Q: What does ML-DFT (r2SCAN) give for K4HfO4 (P21/c)?
A: The static k value is 7.

Q: What does ML-r2SCAN+rVV10 with HSE06 band edges give for a native Te interstitial (Te_i) in Co3NbTe4 (P-43m, no. 215) (remark: further charges may be stable)?
A: The (0/-) level relative to the valence band maximum is 1.1 eV.